KNdTe2 (R-3m) (at 300 K) was studied in ML-r2SCAN+rVV10, where its kL (no isotope scattering) equals 3.01 W/(m·K).
CdSi2Hg3Se2O6 (P1) (temperature: 300) was studied in ML-r2SCAN+rVV10, where its κL (avg., isotopically pure, 300 K, r2SCAN-BTE) equals 0.72 W/(m·K).
Within ML-r2SCAN+rVV10, lithium oxide (Li2O3) (P21/c) (temperature: 300) is found to have a κL (avg., isotopically pure, 300 K, r2SCAN-BTE) of 4.4 W/(m·K).
Within ML-r2SCAN, zinc magnesium telluride (Zn3MgTe4) (P2) is found to have a κL (avg., isotopically pure, 300 K, r2SCAN-BTE) of 11.7 W/(m·K).
Ca10TiSi12Sn6O48 (I-4) was studied in ML-r2SCAN, where its κL (avg., isotopically pure, 300 K, r2SCAN-BTE) equals 2.59 W/(m·K).
Within ML-r2SCAN+rVV10, Pb2IBrF2 (P4mm) (at 300 kelvin) is found to have a kL (no isotope scattering) of 1.05 W/(m·K).
Within ML-r2SCAN, gadolinium yttrium indium oxide (Gd2YIn5O12) (Ima2) is found to have a κL (avg., isotopically pure, 300 K, r2SCAN-BTE) of 3.7 W/(m·K).
Within ML-r2SCAN, Ca4LaBiTa2O12 (P21) is found to have a κL (avg., isotopically pure, 300 K, r2SCAN-BTE) of 1.73 W/(m·K).
Within ML-r2SCAN+U, nickel iron gallium oxide (NiFeGaO4) (P4122) (at 300 kelvin) is found to have a kL (no isotope scattering) of 25.6 W/(m·K).
CrSi4O10 (P-4) (at 300 K) was studied in ML-r2SCAN+U, where its kL (no isotope scattering) equals 4.0 W/(m·K).
Within ML-r2SCAN, Ca4RhNbO8 (C2) (at 300 K) is found to have a kL (no isotope scattering) of 5.0 W/(m·K).
Within ML-r2SCAN+rVV10, magnesium strontium selenide (MgSrSe2) (P3m1) (at 300 kelvin) is found to have a kL (no isotope scattering) of 6.8 W/(m·K).
sulfuric anhydride (SO3) (Im-3) (at 300 kelvin) was studied in ML-r2SCAN+rVV10, where its kL (no isotope scattering) equals 5.2 W/(m·K).
Ti2Pt2InSb (I-42d) (at 300 K) was studied in ML-r2SCAN, where its kL (no isotope scattering) equals 12.9 W/(m·K).
RbYS2 (P63/mmc) was studied in ML-r2SCAN, where its κL (avg., isotopically pure, 300 K, r2SCAN-BTE) equals 4.5 W/(m·K).
Within ML-r2SCAN, GeMoO4 (I41/a) (temperature: 300) is found to have a κL (avg., isotopically pure, 300 K, r2SCAN-BTE) of 15.9 W/(m·K).
Ba2BeSnS4O16 (Pbcm) (temperature: 300) was studied in ML-r2SCAN, where its κL (avg., isotopically pure, 300 K, r2SCAN-BTE) equals 0.80 W/(m·K).
Within ML-r2SCAN, yttrium sesquisulfide (Y2S3) (P21/m) is found to have a κL (avg., isotopically pure, 300 K, r2SCAN-BTE) of 3.2 W/(m·K).
magnesium orthovanadate (Mg3V2O8) (Cmce) was studied in ML-r2SCAN, where its κL (avg., isotopically pure, 300 K, r2SCAN-BTE) equals 10.1 W/(m·K).
Within ML-r2SCAN, K2Cd3SiP4 (Ibam) (temperature: 300) is found to have a κL (avg., isotopically pure, 300 K, r2SCAN-BTE) of 0.97 W/(m·K).
Na4Ga3Si3O12Br sodalite (at 300 kelvin) was studied in ML-r2SCAN, where its kL (no isotope scattering) equals 3.3 W/(m·K).
Within ML-r2SCAN+rVV10, Ca12Sb3TeAs3Se2 (P-1) (at 300 kelvin) is found to have a kL (no isotope scattering) of 1.26 W/(m·K).
Within ML-r2SCAN+rVV10, Mg2GaSbTe2 (P3m1) (at 300 kelvin) is found to have a kL (no isotope scattering) of 11.4 W/(m·K).
TlLaCr2O8 (P4/nnc) was studied in ML-r2SCAN, where its κL (avg., isotopically pure, 300 K, r2SCAN-BTE) equals 1.08 W/(m·K).